Output of a DFT surrogate (not calculations).

ML-r2SCAN+rVV10 run on RbGeAs in #186 finished: mean electron effective mass = 0.191 electron masses
ML-r2SCAN+rVV10 run on K2EuSiSe5 in #14 finished: mean electron effective mass = 1.44 electron masses
ML-r2SCAN+rVV10 run on C2Cl3O2F9 in #5 finished: mean electron effective mass = 10.7 electron masses
ML-r2SCAN+rVV10 run on Li2PoSnSe4 in Pmn21 finished: mean electron effective mass = 0.40 electron masses